# A fitted model's guesses for known or invented materials (not calculations)

Formula & Theory & Remark & Result \\
\hline
interface of Ba$_{0.5}$Pb$_{0.5}$Hf$_{0.25}$Ti$_{0.75}$O$_{3}$ with SrZrO$_{3}$ on Sr$_{0.5}$Pb$_{0.5}$SnO$_{3}$(001) & an ML model of a dielectric-dependent hybrid with spin–orbit coupling & this method failed a lab check & CBO (SrZrO$_{3}$ − Ba$_{0.5}$Pb$_{0.5}$Hf$_{0.25}$Ti$_{0.75}$O$_{3}$) 2.06 eV \\
interface of Pb$_{0.5}$Ca$_{0.5}$HfO$_{3}$ with KTaO$_{3}$ on Ba$_{0.5}$Sr$_{0.5}$Hf$_{0.25}$Sn$_{0.75}$O$_{3}$(001) & an ML model of a dielectric-dependent hybrid with spin–orbit coupling & this method failed a lab check & CBO (KTaO$_{3}$ − Ca$_{0.5}$Pb$_{0.5}$HfO$_{3}$) -1.72 eV \\
interface of KNbO$_{3}$ with Ag$_{0.5}$Na$_{0.5}$SbO$_{3}$ on PrScO$_{3}$(001) & an ML model of a dielectric-dependent hybrid with spin–orbit coupling & this method failed a lab check & CBO (Na$_{0.5}$Ag$_{0.5}$SbO$_{3}$ − KNbO$_{3}$) -0.94 eV \\
interface of PbTi$_{0.75}$Hf$_{0.25}$O$_{3}$ with Y$_{0.5}$La$_{0.5}$ScO$_{3}$ on La$_{0.5}$Bi$_{0.5}$Al$_{0.25}$Sc$_{0.75}$O$_{3}$(001) & an ML model of a dielectric-dependent hybrid with spin–orbit coupling & this method failed a lab check & CBO (La$_{0.5}$Y$_{0.5}$ScO$_{3}$ − PbHf$_{0.25}$Ti$_{0.75}$O$_{3}$) 2.87 eV \\
interface of β-Ga$_{0.5}$Al$_{1.5}$O$_{3}$ with β-In$_{0.25}$Al$_{0.75}$GaO$_{3}$ on β-Ga$_{2}$O$_{3}$(010) & an ML model of a dielectric-dependent hybrid with spin–orbit coupling & this method failed a lab check & CBO (β-Al$_{0.75}$In$_{0.25}$GaO$_{3}$ − β-Al$_{1.5}$Ga$_{0.5}$O$_{3}$) -0.95 eV \\
SrTiO3/BaSnO3 on SrTiO3(001) & an ML model of a dielectric-dependent hybrid with spin–orbit coupling & this method failed a lab check & CBO (BaSnO$_{3}$ − SrTiO$_{3}$) -0.58 eV \\
LaInO3/BiYO3 on La0.5Bi0.5InO3(001) & an ML model of a dielectric-dependent hybrid with spin–orbit coupling & this method failed a lab check & CBO (BiYO$_{3}$ − LaInO$_{3}$) -0.35 eV \\
interface of SrHf$_{0.75}$Zr$_{0.25}$O$_{3}$ with PbTiO$_{3}$ on CaSn$_{0.25}$Ti$_{0.75}$O$_{3}$(001) & an ML model of a dielectric-dependent hybrid with spin–orbit coupling & this method failed a lab check & CBO (PbTiO$_{3}$ − SrZr$_{0.25}$Hf$_{0.75}$O$_{3}$) -2.18 eV \\
interface of β-In$_{0.5}$Al$_{0.5}$GaO$_{3}$ with β-Ga$_{1.75}$In$_{0.25}$O$_{3}$ on β-Al$_{1.5}$In$_{0.25}$Ga$_{0.25}$O$_{3}$(010) & an ML model of a dielectric-dependent hybrid with spin–orbit coupling & this method failed a lab check & CBO (β-In$_{0.25}$Ga$_{1.75}$O$_{3}$ − β-Al$_{0.5}$In$_{0.5}$GaO$_{3}$) -0.10 eV \\
interface of Pb$_{0.5}$Ba$_{0.5}$TiO$_{3}$ with BaSnO$_{3}$ on LaAl$_{0.25}$In$_{0.75}$O$_{3}$(001) & an ML model of a dielectric-dependent hybrid with spin–orbit coupling & this method failed a lab check & CBO (BaSnO$_{3}$ − Ba$_{0.5}$Pb$_{0.5}$TiO$_{3}$) -0.52 eV \\
LaScO3/Sr0.5Pb0.5TiO3 on SrTiO3(001) & an ML model of a dielectric-dependent hybrid with spin–orbit coupling & this method failed a lab check & CBO (Sr$_{0.5}$Pb$_{0.5}$TiO$_{3}$ − LaScO$_{3}$) -2.73 eV \\
interface of SrTi$_{0.75}$Hf$_{0.25}$O$_{3}$ with Ag$_{0.5}$K$_{0.5}$NbO$_{3}$ on Sr$_{0.5}$Pb$_{0.5}$TiO$_{3}$(001) & an ML model of a dielectric-dependent hybrid with spin–orbit coupling & this method failed a lab check & CBO (K$_{0.5}$Ag$_{0.5}$NbO$_{3}$ − SrHf$_{0.25}$Ti$_{0.75}$O$_{3}$) -0.63 eV \\
YScO3/NaNbO3 on SrHfO3(001) & an ML model of a dielectric-dependent hybrid with spin–orbit coupling & this method failed a lab check & CBO (NaNbO$_{3}$ − YScO$_{3}$) -3.10 eV \\
β-Al1.5In0.5O3/β-Al0.5Ga1.5O3 on β-Al0.75Ga1.25O3(−201) & an ML model of a dielectric-dependent hybrid with spin–orbit coupling & this method failed a lab check & CBO (β-Al$_{0.5}$Ga$_{1.5}$O$_{3}$ − β-Al$_{1.5}$In$_{0.5}$O$_{3}$) -0.58 eV \\
K0.5Na0.5NbO3/La0.5Bi0.5Al0.25Sc0.75O3 on LaScO3(001) & an ML model of a dielectric-dependent hybrid with spin–orbit coupling & this method failed a lab check & CBO (La$_{0.5}$Bi$_{0.5}$Al$_{0.25}$Sc$_{0.75}$O$_{3}$ − K$_{0.5}$Na$_{0.5}$NbO$_{3}$) 1.43 eV \\
interface of β-Al$_{1.25}$In$_{0.25}$Ga$_{0.5}$O$_{3}$ with β-AlGa$_{0.75}$In$_{0.25}$O$_{3}$ on β-Ga$_{2}$O$_{3}$(001) & an ML model of a dielectric-dependent hybrid with spin–orbit coupling & this method failed a lab check & CBO (β-AlIn$_{0.25}$Ga$_{0.75}$O$_{3}$ − β-Al$_{1.25}$In$_{0.25}$Ga$_{0.5}$O$_{3}$) -0.12 eV \\